Compound, Symmetry, Method, Young modulus [GPa]
rhombohedral CuHNO4, #148, ML-DFT-r2SCAN, 32
monoclinic Ge4O, #13, ML-DFT-r2SCAN, 93
KAgNb2Si4O14, P21, ML-DFT-r2SCAN, 106
Ti4Re2HC4Cl3, C2/m, ML-DFT-r2SCAN, 83
triclinic Cu9Ge, #2, ML-DFT-r2SCAN, 132
triclinic Ti4La11O26, #2, ML-r2SCAN+U, 140
monoclinic In3Ni2Ca4, #10, ML-DFT-r2SCAN, 57
rhombohedral Ir2CaCd7O12, #155, ML-DFT-r2SCAN, 114
Sr2CaF6, Immm, ML-r2SCAN+rVV10, 100
rhombohedral In7Zr3MgY2Li2, #160, ML-DFT-r2SCAN, 101
Cs2Rb6AuSi6In5, R-3, ML-r2SCAN+rVV10, 25
monoclinic MgCa2F6, #14, ML-DFT-r2SCAN, 62
RbFe(AlO4)2, C2/m, ML-DFT-r2SCAN, 75
TaNi2Ag2, P4/m, ML-DFT-r2SCAN, 158
C12H24Si3, Fdd2, ML-r2SCAN+rVV10, 12
tetragonal Rh4La2GeSb3, #115, ML-DFT-r2SCAN, 106